Machine-learning estimates, not calculations

| crystal | symmetry | system | method | result |
|---|---|---|---|---|
| IGZO (InGaZnO4) | #10 | lanthanum dopant on a zinc site next to the vanadium interstitial, an ordered alloy | surrogate hybrid DFT (HSE06) | association energy (La_{Zn}^+1 + vanadium_{i}^+3 → (La_{Zn}–vanadium_{i})^+4, energy released on pairing) -1.01 eV |
| wurtzite BeO | - | N on the O sublattice with substitutional Se on the O site as its nearest neighbour | ML-estimated HSE06 | binding energy in the neutral charge state 0.5 eV |
| zircon, ZrSiO4 | - | P on Si's site next to Se on O's site | estimated HSE06 | pair binding energy (P_Si(+1) + Se_O(+2) → P_Si–Se_O(+3)) -0.76 eV |
| α-quartz SiO2 | P3221 | single Cu atom replacing Si paired with substitutional Zn on the Si site at nearest-neighbour distance | ML-predicted HSE06 | charge-neutral pair binding energy 1.71 eV |
| silicon | - | extra, interstitial Ni atom beside an extra, interstitial Mn atom | estimated HSE06 | pair binding energy (Mn_i(+1) + Ni_i(0) → Mn_i–Ni_i(+1)) 0.32 eV |
| zinc-blende InP | - | Sc on the In sublattice paired with the F_P substitutional defect at nearest-neighbour distance | surrogate HSE06 | binding energy (positive if they attract) (Fermi level at mid-gap) 0.39 eV |
| beta-Ga2O3 | C2/m | Na on Ga's site next to interstitial Mn | estimated HSE06 | charge-conserving binding energy for Na_Ga(-2) + Mn_i(+2) → Na_Ga–Mn_i(0) 2.21 eV |
| monoclinic ZrO2 | - | Ti on Zr's site next to interstitial Mn | ML-HSE06 | binding energy of the complex formed via Ti_Zr(0) + Mn_i(+1) → Ti_Zr–Mn_i(+1) 0.56 eV |
| monoclinic HfO₂ | #14 | pair made of a vanadium interstitial and a substitutional K impurity at the Hf site | surrogate hybrid DFT (HSE06) | binding energy E_b (energy released on pairing) for K_Hf′′′ + vanadiumᵢ′ → (K_Hf–vanadiumᵢ)′′′′ -0.1 eV |
| cubic BAs | F-43m | Al in place of one B atom next to Se in place of one As atom | surrogate HSE06 | neutral binding energy 0.29 eV |
| Hf0.5Zr0.5O2 in hafnia's polar orthorhombic form, with Hf and Zr in alternate (001) planes | - | nearest-neighbour pair of a single Sb atom replacing Zr and Re at a site normally held by Zr | estimated HSE06 | binding energy (positive if they attract) (Re_Zr(-3) + Sb_Zr(-2) → Re_Zr–Sb_Zr(-5)) -0.34 eV |
| h-BN | - | N_B-K_i complex | surrogate HSE06 | complex binding energy, N_B(0) + K_i(+1) → N_B–K_i(+1) 0.74 eV |
| rhombohedral AlLaO3 | - | complex formed by the vanadium interstitial and N substituting for O | estimated HSE06 hybrid DFT | binding energy (positive if they attract) (N_O(-1) + vanadium_i(+1) → N_O–vanadium_i(0)) 0.75 eV |
| bulk 2H-MoS2 | - | Cl_i interstitial beside Al substituting for Mo | ML-estimated HSE06 | binding energy with the Fermi level at the conduction band's bottom 1.01 eV |
| zinc-blende GaAs | - | aluminum in place of one gallium atom next to lithium at a gallium site | ML-predicted HSE06 | reaction energy gain for Al_Ga(0) + Li_Ga(0) → Al_Ga–Li_Ga(0) 0.02 eV |
| periclase (MgO) | - | interstitial Mn beside Ag in place of one Mg atom | ML-HSE06 | pair binding energy (Ag_Mg(0) + Mn_i(+4) → Ag_Mg–Mn_i(+4)) 0.46 eV |
| 4H-SiC | - | nearest-neighbor pair of a V_Si vacancy and a Ru_Si substitution | surrogate HSE06 | binding energy in the neutral charge state 1.88 eV |
| wurtzite AlN | P63mc | Mn on Al's site next to Si on Al's site | estimated HSE06 | binding energy of the +3 complex -1.09 eV |
| zinc-blende CdTe | F-43m | Sc replacing a Cd atom paired with an extra, interstitial K atom | ML-predicted HSE06 | binding energy (attraction positive) for Sc_Cd(+1) + K_i(+1) → Sc_Cd–K_i(+2) -0.24 eV |
| rutile TiO2 | - | F_O-Be_i complex | surrogate HSE06 | E_B (neutral) 0.02 eV |
| germanium | - | extra Co atom between lattice sites adjacent to Fe at an interstitial site | surrogate HSE06 | binding energy for E_F pinned at the valence band's top -0.07 eV |
| quartz-type GeO2 | - | nearest-neighbor pair of Mg on the Ge site and Li on the Ge site | estimated HSE06 | binding energy (positive if they attract) (Li_Ge(-2) + Mg_Ge(-2) → Li_Ge–Mg_Ge(-4)) -1.53 eV |
| wurtzite GaN | - | Be at an interstitial site directly beside Sn substituting for Ga | ML-HSE06 | binding energy (positive if they attract) (Fermi level at the valence band's top) -1.06 eV |
| zinc-blende AlAs | - | N at an As site beside substitutional Be on the Al sublattice | ML-predicted HSE06 | neutral binding energy 0.05 eV |